Surrogate-model predictions

baddeleyite-type HfO₂, Cuᵢ–Cuᵢ center
functional: estimated HSE06
remark: shallow levels aren't counted
(0/2+) defect level above the top of the valence band: 4.41 eV

4H-SiC, P_{Si}–Coᵢ center
functional: ML-estimated HSE06
E_bind (energy released on pairing) for Fermi level at the conduction band minimum: 0.84 eV